Machine-learning estimates for known or invented materials (not calculations):

[ML-r²SCAN+rVV10] CaMgZn2Se4 (calcium magnesium zinc selenide) in I-42m: ΔHf = -1.22 eV/atom
[ML-GGA-PBEsol] Ti12Rh3W intermetallic in Fm-3: predicted Eg = 0.00 eV